Surrogate-model predictions

compound & space group & system & method & remark & result \\
\hline
cubic BN & - & La on B's site next to W on B's site & ML-estimated HSE06 & shallow levels aren't counted & E(+1/0) − E_VBM 4.26 eV \\
In0.5Ga0.5As, with In and Ga in alternate (001) planes (the real alloy is mostly random) & - & Mg on In's site next to Mg on In's site & ML-predicted HSE06 & shallow levels aren't counted & (-1/-2) level measured from the valence band maximum 0.14 eV \\
BeO & P63mc & interstitial Ru atoms carrying total charge +2, wurtzite & estimated HSE06 & - & migration energy 2.31 eV \\
monoclinic ZrO2 & P21/c & Lu substituting for Zr paired with interstitial F & ML-HSE06 & shallow levels aren't counted & transition level for -1/-2 relative to the VBM 1.56 eV \\
LaAlO3 & - & Au_int carrying total charge +1, rhombohedral & estimated HSE06 & - & energy barrier for diffusion (excluding formation) 1.2 eV \\
zinc-blende ZnTe & - & I_Te with a neighbouring V_Te in charge state +3 & surrogate r2SCAN & - & long-range migration barrier 1.5 eV \\
monoclinic HfO2 & - & Be_Hf-Zr_Hf complex & ML-HSE06 & - & neutral complex dissociation energy 0.14 eV \\
α-quartz SiO2 & - & nearest-neighbor pair of a V_Si vacancy and magnesium substituting for silicon & estimated HSE06 & - & fixed-charge binding energy (q = 0) 3.58 eV \\
diamond cubic Si & Fd-3m & Bi substituting for Si adjacent to Al on the Si sublattice & ML-HSE06 & - & binding energy (positive if they attract) (between neutral defects) 1.78 eV \\
zinc-blende ZnS & - & W(Zn) diffusing via V(Zn) [-2] & ML-estimated r2SCAN & - & activation energy for migration 1.76 eV \\
HfZrO4 & Pc & complex of magnesium replacing a hafnium atom and an extra, interstitial oxygen atom, an ordered alloy & ML-estimated HSE06 & - & fixed-charge binding energy for Mg_Hf(-2) + O_i(-2) → Mg_Hf–O_i(-4) -0.12 eV \\
wurtzite GaN & - & substitutional W on the Ga site with one C atom in place of a host N atom as its nearest neighbour & surrogate HSE06 & shallow levels aren't counted & (+2/+1) level measured from the valence band maximum 1.9 eV \\
zinc-blende GaP & - & In on Ga's site next to interstitial F & ML-predicted HSE06 & shallow levels aren't counted & +1/-1 ionization level above the VBM 0.34 eV \\
C & Fd-3m & Ga_C substitutional defect as a nearest neighbour of the Sn-on-C substitution & ML-estimated HSE06 & shallow levels aren't counted & transition level above valence band (0/-1) 3.44 eV \\
3C-SiC & F-43m & Au_C-O_C complex & ML-HSE06 & shallow levels aren't counted & (+1/0) level measured from the valence band maximum 1.17 eV \\
tetragonal rutile SnO2 & - & complex of a vacancy left by a missing Sn atom and Cl at a site normally held by O at nearest-neighbour separation & ML-estimated HSE06 & - & neutral-state association energy 3.71 eV \\